Estimates from a network trained on simulations (not simulated directly):

ML-r2SCAN gives V3Pt on AlGaSb2(001) an interfacial energy of 0.96 J/m^2.
ML-HSEsol predicts that Pr3Si2S8I in C2/c, No. 15 has a static k value of 13.2.